Output of a DFT surrogate for possibly hypothetical materials (not first-principles results):

Q: What does ML-DFT-r2SCAN give for Zr₂SiIr (space group P4/mmm, no. 123)?
A: The largest sphere-integrated spin magnetic moment is 0.21 μB.